Estimates for ideal, clean interfaces

fluorite-type PrH₂(111)/orthorhombic BaAu₂P₄(001)
functional: surrogate r2SCAN+rVV10
remark: this method failed a lab check: work of separation
work of separation: 1.6 J/m²

orthorhombic PdSi(011)/WC-type MoP(10-11)
functional: surrogate r2SCAN+rVV10
work of separation: 2.8 J/m²

P213 PtAl(100) on Fm-3m KCl(100)
functional: surrogate r2SCAN+rVV10
remark: this method failed a lab check: work of separation
work of separation: 0.4 J/m²

Fm-3m Pd(100) on I41/amd MoB(001)
functional: surrogate r2SCAN+rVV10
work of separation: 4.3 J/m²

TaN(10-11) [P-62m]/tetragonal NbAs(001)
functional: surrogate r2SCAN+rVV10
work of separation: 3.9 J/m²

P63/mmc Nb2GaC(0001) on P63/mmc Os(10-10)
functional: surrogate r2SCAN+rVV10
work of separation: 6.2 J/m²

rhenium diboride-structured ReB₂(10−10)–K(110) interface
functional: surrogate r2SCAN+rVV10
remark: this method has passed no lab check, and failed one on pairs that react
work of separation: 1.6 J/m²

R-3m Sb(0001) on Pnma MoO3(100)
functional: surrogate r2SCAN+rVV10
remark: this method failed a lab check: work of separation
work of separation: 0.4 J/m²